Estimates, from a fitted model

The material of interest, Ag2 O2 Tl1, has an ML-estimated energy gap of 1.6 eV.

The ML-estimated highest phonon frequency shown by RbY2Nb3O11 is 1052 cm⁻¹.

In Mg3(BrO4)2, ML-estimated static permittivity is 4.60.

ML-estimated Debye temperature of Hg6Se is 83 kelvins at RT.